Approximate values from a learned model for materials that may not exist:

When Nb and Sb on each other's sites in Nb2SbSe2 [P21/m] (charge: 0) is calculated with ML-r²SCAN, the energy to exchange two nearby atoms is 4.4 eV.